Rough figures, taken from calculations and perturbed at random.

Here the valence band offset of LiH with respect to PrBr₃ for Fm-3m LiH(100) on P63/m PrBr3(10-11) (remark: 4f levels left out) is given by approximate r²SCAN+rVV10 with HSE06 band edges as about 2.28 eV.
With approximate r²SCAN+rVV10 with HSE06 band edges, the valence band offset of BaMg₂As₂ with respect to SnSe for the trigonal BaMg₂As₂(101̄1)/SnSe(100) (Pnma) interface is about 0.01 eV.
The value we adopt for the approximate r²SCAN+rVV10 with HSE06 band edges valence band offset of Sc₂Si₂O₇ with respect to GeTe of C2/m Sc2Si2O7(010) on Fm-3m GeTe(111) is about -4.0 eV.
With approximate r²SCAN+rVV10 with HSE06 band edges, the valence band offset of CaMg₂As₂ with respect to Bi₂O₂Se for P-3m1 CaMg2As2(0001) on I4/mmm Bi2O2Se(103) is about 1.41 eV.
In approximate r²SCAN+rVV10 with HSE06 band edges, the valence band offset of CdO with respect to SrIn₂O₄ associated with the rock-salt CdO(100)/CaFe2O4-type SrIn₂O₄(001) interface is 0.70 eV.
Method: approximate r²SCAN+rVV10 with HSE06 band edges; property: valence band offset of BeS with respect to Mg₂Sn; structure: the cubic BeS(110)/cubic Mg₂Sn(110) interface; value: about -2.34 eV.
Applied to the tetragonal Cu₂CdGeSe₄(001)/tetragonal InGaP₂(001) [zincblende (100)] interface, approximate r²SCAN+rVV10 with HSE06 band edges gives the valence band offset of Cu₂CdGeSe₄ with respect to InGaP₂ as about -1.15 eV.
At the approximate r²SCAN+rVV10 with HSE06 band edges level, the valence band offset of RbAu with respect to KI for the cubic RbAu(110)/rock-salt KI(110) interface is about 2.3 eV.
In the case of the hexagonal Sc₂O₂S(0001)/rhombohedral AgScO₂(0001) interface, the valence band offset of Sc₂O₂S with respect to AgScO₂ from approximate r²SCAN+rVV10 with HSE06 band edges is -2.10 eV.
Property: valence band offset of BaTiO₃ with respect to CuAlO₂; system: the orthorhombic BaTiO₃(100)/hexagonal CuAlO₂(101̄0) interface; approximate r²SCAN+rVV10 with HSE06 band edges value: about -2.82 eV.
Within the approximate r²SCAN+rVV10 with HSE06 band edges approximation, the valence band offset of Sb₂Se₃ with respect to Si₃N₄ for Pnma Sb2Se3(100) on P63/m Si3N4(10-10) takes the value about 0.5 eV.
Our approximate r²SCAN+rVV10 with HSE06 band edges estimate of the valence band offset of MoSe₂ with respect to KAs for the hexagonal MoSe₂(0001)/orthorhombic KAs(010) interface is about -0.72 eV.
